{"formula": "tetragonal Nb-Ir-Rh compound Nb7IrRh2", "sg": "P-42c", "xc": "ML-r2SCAN", "G-modulus [GPa]": 91}
{"formula": "monolayer PtTe2/TiSe2 interface", "xc": "ML-r2SCAN+rVV10", "ideal work of separation (unrelaxed) [J/m²]": 0.3}